According to ML-r²SCAN, Ba2HfS4 [P21/m] has a r2SCAN high-frequency relative permittivity of 4.45.
At the ML-r²SCAN level, Ba1 La2 Sn3 [Cmcm] shows an E_f of -0.86 eV atom⁻¹.
At the ML-r²SCAN+rVV10 level, the interface between Os(0001) and MgO(001) (remark: this method failed a lab check) shows an interfacial work of separation of 0.82 J/m².
According to ML-r²SCAN+rVV10, the (10-1) surface of SrGa(HAsS4)(AsS4)·2H2O [P21] has an E_surf of 0.30 J/m².